Estimates, from a fitted model

# ML-estimated Debye temperature θ_D [K]; ML-estimated formation energy [eV/atom]; ML-estimated incompressibility [GPa]
As$_2$Ga$_2$Ti: 332, -0.58, 90
orthorhombic titanium chromium boride (TiCrB$_4$) (space group Pbam): 1083, -0.74, 240
Ce0.94Hf0.06PtGe3: 253, -0.76, 110
trigonal As$_2$CdMg$_2$ (space group P-3m1): 278, -0.57, 54
lanthanum copper arsenide (La$_3$Cu$_3$As$_4$): 304, -1.07, 80
PdTe$_{0.62}$Bi$_{0.38}$: 171, -0.40, 90